- (100)-oriented TmLuCl6 surface [C2/c]: ML-r2SCAN meta-GGA (remark: 4f levels left out) ionization energy 8.34 eV
- (10-2)-oriented AgGeSbS3 surface [P21/c]: ML-r2SCAN meta-GGA ionization energy 5.37 eV
- (11-2)-oriented Sr2Cl3F13 surface [P-1]: ML-r2SCAN meta-GGA ionization energy 8.08 eV
- (112)-oriented LuNpS4 surface [I41/amd]: ML-r2SCAN meta-GGA ionization energy 5.93 eV
- (0001)-oriented MgSnSeO6 surface [P-31c]: ML-r2SCAN meta-GGA ionization energy 8.05 eV
- Li2Zn2Se3 [P21/c], (010) surface: ML-r2SCAN+rVV10 ionization energy 5.75 eV
- (40-1)-oriented NaTlGa2Te3 surface [C2/m]: ML-r2SCAN+rVV10 ionization energy 4.69 eV
- (104)-oriented SnS2 surface [P42/nmc]: ML-GGA-PBEsol ionization energy 6.18 eV
- (111)-oriented In2O3 surface [Ia-3]: ML-r2SCAN+U ionization energy 6.54 eV
- CaAgCl3 [R-3], (0001) surface: ML-r2SCAN meta-GGA ionization energy 7.35 eV
- Na8PbO6 [R-3], (0001) surface: ML-r2SCAN meta-GGA ionization energy 3.37 eV
- (111)-oriented Sr4Y2WO8F4 surface [P-1]: ML-r2SCAN+rVV10 ionization energy 5.54 eV
- Sr4BNbO8 [Cmmm], (010) surface: ML-r2SCAN meta-GGA ionization energy 3.73 eV
- Li3AgP4Se9S3 [P1], (1-10) surface: ML-r2SCAN+rVV10 ionization energy 5.70 eV
- (001)-oriented SrNd2O4 surface [Pnma]: ML-r2SCAN meta-GGA (remark: 4f levels left out) ionization energy 5.37 eV
- (13-1)-oriented Zn3Rh2S6 surface [C2]: ML-r2SCAN meta-GGA ionization energy 5.57 eV
- (100)-oriented Cs2Bi4Se7 surface [P21/m]: ML-r2SCAN meta-GGA ionization energy 4.53 eV
- (201)-oriented Y8Sc7AcO24 surface [P-1]: ML-r2SCAN meta-GGA ionization energy 6.02 eV
- (111)-oriented ZnNi4O8 surface [P2/c]: ML-r2SCAN meta-GGA ionization energy 6.16 eV
- (102)-oriented InAl4S7 surface [Pmn21]: ML-r2SCAN+rVV10 ionization energy 5.88 eV
- (100)-oriented MgBeTe2 surface [Pna21]: ML-r2SCAN meta-GGA ionization energy 5.86 eV
- (10-10)-oriented Mn2Os(CN)6 surface [P-31m]: ML-r2SCAN meta-GGA ionization energy 6.06 eV
- HfTiSiO6 [P-4m2], (210) surface: ML-r2SCAN meta-GGA ionization energy 7.32 eV
- BiNiO(SbO4) [P-1], (100) face: ML-r2SCAN+U ionization energy 5.57 eV
- Sr5Bi3Se12 [P-1], (11-2) surface: ML-r2SCAN meta-GGA ionization energy 4.82 eV
- (010)-oriented CoScTe surface [P21/c]: ML-r2SCAN+rVV10 ionization energy 3.84 eV
- (010)-oriented Ba3Al2TiSi3O13F2 surface [P-1]: ML-r2SCAN meta-GGA ionization energy 5.37 eV
- TlAuUSe3 [Cmcm], (010) surface: ML-r2SCAN+rVV10 ionization energy 4.02 eV
- (310)-oriented Sr4CaTe5 surface [I4/m]: ML-r2SCAN+rVV10 ionization energy 4.71 eV
- (131)-oriented CsRb2V3P6O24 surface [C2/m]: ML-r2SCAN meta-GGA ionization energy 7.12 eV
- Bi2As2OSe5 [P21/m], (001) surface: ML-r2SCAN+rVV10 ionization energy 5.52 eV
- (110)-oriented KUWO6 surface [Imma]: ML-r2SCAN+U ionization energy 4.67 eV